Surrogate-model predictions

Compound & Symmetry & Case & Method & Result \\
\hline
alpha-quartz SiO2 & P3221 & interstitial Be with interstitial K as its nearest neighbour & ML-predicted HSE06 & binding energy of the pair in charge state -1 0.64 eV \\
diamond cubic Si & Fd-3m & interstitial Cu next to interstitial Li & ML-predicted HSE06 & fixed-charge binding energy for Cu_i(0) + Li_i(+1) + e⁻ → Cu_i–Li_i(0) 0.41 eV \\
InP & - & O interstitial carrying total charge -2, zinc-blende & ML-r2SCAN & diffusion barrier 1.78 eV \\
4H-SiC & - & Bi on Si's site next to interstitial N & ML-HSE06 & binding energy (positive if they attract) (Fermi level at mid-gap) 0.41 eV \\